Surrogate-model predictions

1. diamond (C), complex formed by a substitutional palladium dopant and a substitutional beryllium dopant: ML-HSE (remark: shallow levels aren't counted) transition level ε(-1/-2) measured from the VBM 4.74 eV
2. monoclinic ZrO2 [P21/c], Si on Zr's site next to W on Zr's site: surrogate HSE (remark: shallow levels aren't counted) transition level ε(-1/-2) measured from the VBM 4.81 eV
3. alpha-quartz SiO2, complex formed by substitutional phosphorus on the silicon site and substitutional sodium on the silicon site: ML-estimated HSE (remark: shallow levels aren't counted) transition level ε(0/-1) measured from the VBM 2.58 eV
4. sinoite (Si2N2O), complex formed by a vacancy on the oxygen sublattice and substitutional sulfur on the oxygen site: surrogate HSE (remark: shallow levels aren't counted) transition level ε(0/-1) measured from the VBM 5.5 eV
5. α-quartz GeO2, complex formed by substitutional carbon on the oxygen site and substitutional carbon on the oxygen site: ML-predicted HSE (remark: shallow levels aren't counted) transition level ε(+3/+2) measured from the VBM 0.29 eV
6. InP, complex formed by substitutional oxygen on the phosphorus site and substitutional gallium on the phosphorus site: ML-predicted HSE (remark: shallow levels aren't counted) transition level ε(+1/0) measured from the VBM 0.58 eV
7. polar orthorhombic HfO2 [Pca21], complex formed by substitutional sodium on the hafnium site and substitutional nitrogen on the oxygen site: ML-HSE (remark: shallow levels aren't counted) transition level ε(0/-1) measured from the VBM 2.48 eV
8. β-Ga2O3 [C2/m], La on Ga's site next to Mo on Ga's site: ML-predicted HSE (remark: shallow levels aren't counted) transition level ε(+3/+2) measured from the VBM 1.38 eV
9. Cu2O [Pn-3m], Fe on Cu's site next to Mg on Cu's site: ML-predicted HSE (remark: shallow levels aren't counted) transition level ε(+1/0) measured from the VBM 1.38 eV
10. wurtzite GaN [P63mc], Br on N's site next to a vacancy of N: estimated HSE (remark: shallow levels aren't counted) transition level ε(+2/+1) measured from the VBM 2.21 eV
11. alpha-Al2O3 [R-3c], complex formed by substitutional titanium on the aluminum site and substitutional silver on the aluminum site: surrogate HSE (remark: shallow levels aren't counted) transition level ε(0/-1) measured from the VBM 1.71 eV
12. β-Si3N4 [P63/m], Al on Si's site next to Zr on Si's site: estimated HSE (remark: shallow levels aren't counted) transition level ε(0/-1) measured from the VBM 0.69 eV
13. AlN, complex formed by a cobalt interstitial and substitutional yttrium on the aluminum site: estimated HSE (remark: shallow levels aren't counted) transition level ε(+3/+2) measured from the VBM 0.19 eV
14. 2H-MoS2 [P63/mmc], Al on Mo's site next to Re on Mo's site: ML-predicted HSE (remark: shallow levels aren't counted) transition level ε(0/-1) measured from the VBM 0.05 eV
15. cubic Y2O3, complex formed by a nitrogen interstitial and substitutional silicon on the yttrium site: ML-HSE (remark: shallow levels aren't counted) transition level ε(+3/+2) measured from the VBM 1.61 eV
16. 4H-SiC [P63mc], complex formed by a vanadium interstitial and the silicon self-interstitial: ML-predicted HSE (remark: shallow levels aren't counted) transition level ε(+3/+2) measured from the VBM 0.68 eV